Approximate values: calculated results with some random noise added.

System: Ca substituting for Zr next to Hf substituting for Zr (CaZr–HfZr) in monoclinic ZrO₂ (remark: the host may rearrange around Ca_Zr–Hf_Zr(0)); functional: approximate DFT (r2SCAN); metastable transition level above valence band (0/-1): 1.00 eV.
Using approximate DFT (r2SCAN), we find that the metastable transition level above valence band (-3/-4) for N substituting for O next to Ti substituting for Hf (NO–TiHf) in o-HfO₂ (Pca2₁) is 5.74 eV.
For Mo substituting for In next to an In-site vacancy (MoIn–VIn) in bixbyite In₂O₃, the metastable transition level above valence band (+2/+1) at the approximate hybrid DFT (HSE06) level of theory is 0.97 eV.
Evaluating the metastable transition level above valence band (-1/-2) for P substituting for Si next to P substituting for Si (PSi–PSi) in β-Si₃N₄ with approximate DFT (r2SCAN) gives 3.5 eV.
Next is Mg substituting for Ti (MgTi) in rutile TiO₂ (P4₂/mnm) (remark: sensitive to the host's soft mode), where approximate hybrid DFT (HSE06) puts the metastable transition level above valence band (-1/-2) at 0.49 eV.
The approximate DFT (r2SCAN) result for the metastable transition level above valence band (-3/-4) of Si substituting for Hf next to a Zr-site vacancy (SiHf–VZr) in ordered Hf₀.₅Zr₀.₅O₂ (Pc, ordered alloy structure) (remark: Si_Hf–v_Zr(-4) may not be converged; Si_Hf–v_Zr can rearrange into a lower defect) is about 0.58 eV.
With exchange and correlation described by approximate hybrid DFT (HSE06), the metastable transition level above valence band (+3/+2) for C substituting for N next to an interstitial H atom (C_N–Hᵢ) in AlN is 0.8 eV.
Our approximate PBE0 estimate of the metastable transition level above valence band (+1/0) for O substituting for N next to Y substituting for Al (ON–YAl) in AlN is 5.0 eV.
When Ba on Hf's site next to N on O's site in monoclinic HfO2 (P21/c) (remark: Ba_Hf–N_O(0) has rearranged away from the named sites; the host may rearrange around Ba_Hf–N_O(0)) is treated with approximate hybrid DFT (HSE06), the metastable transition level above valence band (+1/0) is about 1.59 eV.
Our approximate hybrid DFT (HSE06) estimate of the metastable transition level above valence band (+1/0) for S on O's site next to Sn on Hf's site in monoclinic HfO2 (P21/c) (remark: a level of S_O–Sn_Hf may be missing) is 1.04 eV.
The predicted metastable transition level above valence band (+1/0) for Be on Ga's site next to Cd on Ga's site in wurtzite GaN (P63mc) (remark: the host may rearrange around Be_Ga–Cd_Ga(+1)), using approximate DFT (r2SCAN), is about -0.42 eV.
